Machine-learning estimates for real and hypothetical materials (not first-principles results):

ML-r2SCAN run on monoclinic strontium nitride (C2/m) finished: widest phonon gap = 3 cm-1